However they are worded, all statements below give machine-learned estimates of the named method's results, not calculations or measurements. Some random noise has been added.

The film-substrate work of separation (including relaxation, with the impurity remaining on the surface where it is more stable) obtained with estimated r²SCAN for Nb(110) on Ta-ended TaN(0001) (tungsten carbide structure) with 13.5 atoms/nm² of B between them (remark: not checked against measurements) is 5.45 J/m².
Estimated r²SCAN puts the segregation energy for B at a site normally held by Si at the buried interface of ErSi (CrB type)-covered SiGe(001) (remark: an idealized interface) at about -0.60 eV.
Modelling a vacancy of C next to Ca on Si's site in 3C-SiC (F-43m) with estimated HSE, one finds that the E_bind (neutral defects, isolated defects minus complex) is 4.6 eV.
Note that the estimated r²SCAN segregation energy (dopant energy at the best interface site minus that inside the semiconductor) for an interstitial Cu atom at the interface between Er5Si3 (Mn5Si3 type) and Si(001) (remark: an idealized interface) is -1.9 eV.
For an extra Cr atom between lattice sites at the junction of V3Ge and Si(110) (remark: an idealized interface), estimated r²SCAN gives the bulk-to-interface transfer energy (dopant energy at the best interface site minus that in the semiconductor) as about -2.2 eV.
Density functional theory with estimated r²SCAN puts the dopant segregation energy for substitutional Bi at the plane of contact between Mg and SiGe(110) (remark: an idealized interface) at -1.1 eV.
In the estimated HSE description of the Pd interstitial bound to a vacancy decorated with one Zn on adjacent substitutional sites in silicon-I, the trapping energy (energy released when the neutral cluster binds one more neutral interstitial) is about 3.4 eV.
Method: estimated HSE; property: E_b (positive means attraction) for neutral defects; structure: Pd on Si's site next to Te on Si's site in diamond cubic Si (Fd-3m); value: 2.4 eV.
When a Cl interstitial complexed with a substitutional Y impurity in diamond cubic Si (Fd-3m) is treated with estimated HSE, the binding energy Eb for neutral pair from neutral constituents (positive means attraction) is 2.7 eV.
Estimated r2SCAN+rVV10 | Nb(110) on SrO-ended SrTiO3(001) (cubic perovskite type) with 8.6e14 S atoms per square centimetre between them (remark: this method failed a lab check: a work of adhesion's change between two substrates) | work of separation after relaxation | about 0.6 J/m²
